Rough figures, taken from calculations and perturbed at random

## Si, tellurium–indium complex (Te_Si–In_Si)
approximate HSE06 hybrid DFT results
binding energy Eb (positive means attraction) for Fermi energy at the valence band edge: 1.04 eV